Estimated by a model fitted to DFT

Ge (Fd-3m), Se migration by the vacancy mechanism, diamond-cubic, on Ge's site, paired with a vacancy of Ge, charge -2
functional: estimated r²SCAN
migration barrier: 1.36 eV

HfZrO4 (Pc), As on O's site next to Re on Hf's site, an ordered alloy
functional: estimated HSE
binding energy (positive if they attract) (As_O(-1) + Re_Hf(+1) → As_O–Re_Hf(0)): 1.09 eV

o-HfO2 (Pca2_1), vacancy–O defect pair (V_Hf–O_i)
functional: ML-HSE
remark: shallow levels aren't counted
transition level below conduction band (0/-2): 4.2 eV

monoclinic Ga2O3, Cl–Cu defect pair (ClO–CuGa)
functional: surrogate HSE
remark: shallow levels aren't counted
transition level above valence band (0/-1): 2.38 eV

4H-SiC, vacancy–Cu defect pair (V_C–Cu_i)
functional: estimated HSE
remark: shallow levels aren't counted
transition level above valence band (+3/+2): 0.69 eV

cubic Y2O3 (Ia-3), Mn in an interstitial position next to vanadium in an interstitial position
functional: ML-estimated HSE
remark: shallow levels aren't counted
transition level below conduction band (+2/+1): 2.19 eV

h-BN (P63/mmc), K on B's site next to O on N's site
functional: estimated HSE
binding energy (positive if they attract) (between neutral defects): 6.69 eV

bixbyite In2O3 (Ia-3), As–K defect pair (As_In–K_i)
functional: estimated HSE
binding energy (positive if they attract) (between neutral defects): 0.43 eV